ML-DFT (r2SCAN) gives the (001) facet of lithium strontium oxide (Li2SrO2) [#71] (from the bulk band edges) an ionization energy of 3.11 eV.
ML-hybrid DFT (HSE06) predicts that a (10-1)-oriented GeAs2Se4 surface [#8] (from the bulk band edges) has an ionization energy of 5.08 eV.
an ML model of the study of a defect (r2SCAN, against HSE06's band edges) gives Nb on Co's site in Co2Al4O9 [Pbam] (remark: further charges may be stable) a defect's formation energy in mid-gap, under the growth that favours it of 2.20 eV.
ML-DFT (r2SCAN) gives the (100) facet of lanthanum palladium silicide (LaPdSi) [#198] a work function of 3.35 eV.
ML-DFT (r2SCAN) gives rubidium nickel selenide (RbNi2Se3) [#166] a mean lattice thermal conductivity with one isotope of each element at 300 K by the Boltzmann equation in r2SCAN of 2.43 W/(m K).
ML-DFT (r2SCAN) gives C6H4ClN3O4 [#4] an electronic permittivity by r2SCAN of 3.08.
ML-r2SCAN+rVV10 gives non-crystalline Na2O–HfO2 (73.9 mol% Na2O, 26.1 mol% HfO2) (remark: a learned potential made the glass) a Young's modulus of 44.3 GPa.
ML-DFT (r2SCAN) gives the (011) facet of strontium zinc silicide (Sr2ZnSi) [#38] a work function of 2.39 eV.
ML-r2SCAN with HSE06's shift gives amorphous silicon phosphorus aluminum oxide (P/(Si+P+Al) = 0.44, Al/(Si+P+Al) = 0.09) (remark: a learned potential made the glass; this method failed a lab check) a predicted Tauc gap of 7.64 eV.
ML-HSE06 with spin–orbit coupling predicts that an Al0.8125In0.1875N/In0.125Al0.125Ga0.75N heterostructure (substrate: GaN(10−10)) (remark: this method failed a lab check) has an electron barrier from the first layer into the second of -0.46 eV.
ML-r2SCAN+rVV10 predicts that cesium potassium cadmium chloride (CsKCdCl4) [#11] has a hole mass of 1.82 m_e.
ML-DFT (r2SCAN) gives the (107) facet of strontium zirconium nitride (SrZrN2) [#141] (from the bulk band edges) an ionization energy of 2.76 eV.
ML-r2SCAN+D4 gives a (01-2)-oriented VTe2I2 surface [#2] a surface energy of 0.16 J/m².
ML-DFT (r2SCAN) predicts that Cr3GeSb2P3Se18 [#2] has a hole mass of 3.8 m_e.
ML-hybrid DFT (HSE06) predicts that the (010) surface of Li2CdGeSe3S [Cm] (from the bulk band edges) has an ionization energy of 6.66 eV.
ML-hybrid DFT (HSE06) gives Cs2CrNb3O12 [R-3m] a predicted band gap of 0.24 eV.